At the ML-DFT (r2SCAN) level, SrYZn4Fe5 (Amm2) shows a plasmonic quality −ε1/ε2 at 633 nm of 0.21. According to ML-DFT (r2SCAN), Bi$_{2}$S$_{8}$Sb$_{2}$Sc$_{2}$Ta$_{3}$ (P6$_{3}$/mmc, no. 194) has a volume of 23.0 Å³/atom. According to ML-r2SCAN+rVV10, CaMg$_{2}$Sb$_{2}$ (I4/mmm, no. 139) has a vibrational free energy (1000 K) of -439 meV/atom. According to ML-r2SCAN+rVV10 with HSE06 band edges, Pm-3m YB6(110) on P-3m1 Pr2O2Se(0001) (remark: this method failed a lab check; 4f levels left out) has a hole barrier of 1.98 eV.